Estimated by a model fitted to DFT

Crystal, Functional, Remark, Result
hexagonal Cr2AlC(0001)/orthorhombic LaInO3(110) interface, ML-estimated r²SCAN+rVV10, this method failed a lab check: work of separation, ideal work of separation (W_sep) 3 J/m²
WC-type ZrTe(10-11)/cubic La(110) interface, ML-estimated r²SCAN+rVV10, -, ideal work of separation (W_sep) 2.2 J/m²
Ni(111)/aluminium diboride-type ScB2(10−11) stack, ML-estimated r²SCAN+rVV10, "this method has passed no lab check, and failed one on pairs that react", separation work 4.1 J/m²
CsCl-type PrMg(100)/FeB-type ZrGe(010) interface, ML-estimated r²SCAN+rVV10, -, ideal work of separation (W_sep) 2.3 J/m²
Fm-3m LaMg3(110) on Fm-3m Ac(111), ML-estimated r²SCAN+rVV10, -, ideal work of separation (W_sep) 1.5 J/m²
cubic ZrIr3(111)/trigonal SiO2(10-10) interface, ML-estimated r²SCAN+rVV10, this method failed a lab check: work of separation, ideal work of separation (W_sep) 3.2 J/m²
ε-Ni3N(0001)/cubic ZnSe(111)B interface, ML-estimated r²SCAN+rVV10, this method failed a lab check: work of separation, ideal work of separation (W_sep) 2.1 J/m²
Be(0001)/CrB-type YSi(111) stack, ML-estimated r²SCAN+rVV10, "this method has passed no lab check, and failed one on pairs that react", separation work 2.1 J/m²